These calculated values have been blurred a little, so none is exact

## 4H-SiC [P63mc], Al on Si's site next to Ge on Si's site
approximate HSE06 results
binding energy (positive if they attract) (Al_Si(-1) + Ge_Si(0) → Al_Si–Ge_Si(-1)): -0.13 eV

## wurtzite gallium(III) nitride [#186], arsenic on the nitrogen site neighboring fluorine on the nitrogen site (AsN–FN)
approximate HSE06 results
binding energy (positive if they attract) (As_N(0) + F_N(+2) → As_N–F_N(+2)): -0.03 eV

## diamond cubic Si [Fd-3m], Au on Si's site next to P on Si's site
approximate HSE06 results
transition level below conduction band (+1/0): 0.53 eV

## germanium oxide (GeO$_{2}$) [#152], interstitial sulfur (S$_{i}$) diffusion, α-quartz, neutral
approximate r2SCAN results
migration barrier (along [0 0 1]): 0.61 eV

## α-aluminium oxide [#167], chlorine on the oxygen site neighboring fluorine on the oxygen site (ClO–FO)
approximate HSE06 results
transition level above valence band (0/-2): 7.69 eV

## bixbyite indium sesquioxide [#206], magnesium on the indium site neighboring tungsten on the indium site (MgIn–WIn)
approximate HSE06 results
binding energy (positive if they attract) (Mg_In(-1) + W_In(+3) → Mg_In–W_In(+2)): 1.29 eV

## monoclinic hafnium dioxide [#14], sulfur on the oxygen site neighboring tin on the hafnium site (SO–SnHf)
approximate HSE06 results
remark: the host may rearrange around S_O–Sn_Hf(+6); S_O–Sn_Hf(+6) may not be converged; a level of S_O–Sn_Hf may be missing
transition level above valence band (+6/+4): 0.52 eV

## baddeleyite (zirconium oxide), nitrogen on the oxygen site neighboring tantalum on the zirconium site (NO–TaZr)
approximate HSE06 results
remark: N_O–Ta_Zr(+6) may not be converged
binding energy (positive if they attract) (N_O(+5) + Ta_Zr(+1) → N_O–Ta_Zr(+6)): -0.94 eV

## hafnium zirconate (HfZrO$_{4}$) [#7], interstitial cobalt (Co$_{i}$) diffusion, ordered ferroelectric, +3 charge state
approximate r2SCAN results
remark: At the highest saddle the closed shell isn't the lowest electronic state; If the spin changes on the way, to 2 unpaired electrons, the barrier in r2SCAN in the smaller cell could be as low as 3.18 eV; If the spin changes on the way, to 4 unpaired electrons, the barrier in r2SCAN could be as low as 2.86 eV; If the spin changes on the way, to 4 unpaired electrons, the barrier in HSE06 could be as low as 2.88 eV
migration barrier (along [1 0 0]): 3.82 eV

## zinc(II) sulfide (ZnS) [#216], chlorine–vacancy pair moving on the sulfur sublattice, zinc-blende, +3 charge state
approximate HSE06 results
remark: The guest and the vacancy have formal charges of one sign, so they may repel, and be kept together only by the definition
migration barrier (in all three dimensions): 1.6 eV

## low quartz (silicon dioxide), carbon on the oxygen site neighboring germanium on the silicon site (CO–GeSi)
approximate HSE06 results
remark: C_O–Ge_Si(+2) has rearranged away from the named sites; C_O–Ge_Si can rearrange into a lower defect
binding energy (positive if they attract) (C_O(+2) + Ge_Si(0) → C_O–Ge_Si(+2)): 2 eV

## β-Si3N4 [P63/m], Hf on Si's site next to Mg on Si's site
approximate HSE06 results
remark: the host may rearrange around Hf_Si–Mg_Si(+1)
binding energy (positive if they attract) (Hf_Si(0) + Mg_Si(0) + h⁺ → Hf_Si–Mg_Si(+1)): 0.67 eV

## cubic calcium difluoride, yttrium on the calcium site neighboring a calcium vacancy defect (YCa–VCa)
approximate HSE06 results
remark: the host may rearrange around Y_Ca–v_Ca(+1)
transition level above valence band (+1/0): 1.59 eV

## zinc-blende CdTe [F-43m], Na on Cd's site next to P on Te's site
approximate HSE06 results
transition level above valence band (-1/-2): 1.43 eV

## Ge [Fd-3m], P migration by the vacancy mechanism, diamond-cubic, on Ge's site, paired with a vacancy of Ge, charge -2, unpaired electrons: 1
approximate r2SCAN results
remark: At the lowest form or the saddle a carrier is only weakly bound, and spreads over much of the supercell
migration barrier (in all three dimensions): 1.06 eV

## wurtzite ZnO [P63mc], F on O's site next to interstitial H
approximate HSE06 results
remark: F_O–H_i(+2) is lower with its parts further apart
binding energy (positive if they attract) (F_O(+1) + H_i(+1) → F_O–H_i(+2)): -0.31 eV